Rough figures, taken from calculations and perturbed at random.

Evaluating the EF − Ev at the interface for the cubic LaSe(100)/orthorhombic Sc₂S₃(001) interface (remark: this method failed a lab check: a barrier's change between two metals on one substrate) with approximate r2SCAN+rVV10 with HSE06 band edges gives about 2.05 eV.
The value we adopt for the approximate r2SCAN pairing energy (isolated defects minus complex) for Cu_Ga[2−] + Si_As[−] → (Cu_Ga-Si_As)[3−] of Cu on Ga's site next to Si on As's site in zinc-blende GaAs (F-43m) (remark: Cu_Ga–Si_As can rearrange into a lower defect) is about -0.94 eV.
Result for Tl(0001) on MoC(10−11) (tungsten carbide structure), approximate r2SCAN+rVV10 level, ideal work of separation: 1.38 J/m2.
Within approximate r2SCAN (VASP, relaxed, cells: 4), the electron Schottky barrier shift ΔφBn for C substituting for Si in atomic plane 4 of the interface between amorphous Ti₀.₆₂(Si,Ge)0.38 and Si₀.₅Ge₀.₅ (site 1, coordinated by 2 Ge and 2 Si, sample 1) comes to 0.1 eV.
For a system consisting of Cu migration by the interstitial mechanism in YF3 (Pnma, orthorhombic, charge +2, unpaired electrons: 1), the approximate HSE06 E_mig along [0 1 0] is about 1.38 eV.
The approximate r2SCAN (Ansatz, on VASP's structure) functional places the energy change on segregation from the bulk for substitutional P on Si site 3 (3 Y and 3 Si neighbors) in the film of the amorphous Y₀.₃₃Si₀.₆₇/Si contact (sample 4) at about -0.90 eV.
System: interfacial Zn occupying Ga or In lattice sites in the In₀.₂₅Ga₀.₇₅As/GaAs(001) heterostructure (areal density 1.56 × 10¹⁴ cm⁻²); functional: approximate r2SCAN; bulk-to-interface segregation energy ΔE_seg (GaAs bulk reference): about -0.1 eV.
The entry for interstitial H in zinc-blende AlAs (F-43m) records the approximate r2SCAN (+/−) thermodynamic transition level above the valence band edge as about 0.8 eV.
For Cd on InGaP2(110) (remark: this method failed a lab check: a barrier's change between two contacts on one III–V crystal; this method failed a lab check: a barrier's change between two nitrides or other such compounds on Si or Ge), the Ec − EF at the interface at the approximate r2SCAN with HSE06 band edges level of theory is 0.96 eV.
System: the Pd–vacancy pair moving on the Rh sublattice in fcc rhodium (Fm-3m); functional: approximate r2SCAN; Em (3D): about 1.66 eV.
Based on approximate r2SCAN+rVV10 with HSE06 band edges, the Ec(LaOBr) - Ec(WSSe) for monolayer LaOBr stacked on monolayer WSSe is estimated at 0.70 eV.
Approximate r2SCAN+rVV10 with HSE06 band edges predicts the Ev(Mo₀.₂₅W₀.₇₅S₂) - Ev(PtSTe) for monolayer PtSTe stacked on monolayer Mo₀.₂₅W₀.₇₅S₂ (remark: this method failed a lab check: barrier for holes) to be -0.1 eV.
For a defect pair of a B vacancy and a H interstitial in cubic boron arsenide (F-43m), approximate r2SCAN gives the pairing energy (isolated defects minus complex) for V_B[−] + Hᵢ[−] → (V_B-Hᵢ)[2−] as about 2.8 eV.
For N in place of Ge or Si at the interface of Si on Si0.75Ge0.25(001) (1.66×10¹⁴ per cm²) (remark: another sort of site lies lower; the alloy is an ordered stand-in; a nearly equal site gives another shift), approximate HSE06 gives the change in band lineup (Si minus Si₀.₇₅Ge₀.₂₅) as about -0.04 eV.
Next is the Ge–vacancy pair moving on the Ti sublattice in rutile titanium dioxide (P4₂/mnm, -4 charge state), where approximate r2SCAN puts the E_mig along [0 0 1] at 1.35 eV.
The approximate r2SCAN prediction for the grain boundary segregation free energy of Pd in an hcp Co matrix (T = 800 K) is about -0.29 eV.
According to approximate HSE06, the highest TS energy among impurity hops for the Mg–vacancy pair moving on the Y sublattice in bixbyite yttrium oxide (Ia-3, -4 charge state) (remark: The guest and the vacancy have formal charges of one sign, so they may repel, and be kept together only by the definition) equals 1.31 eV.
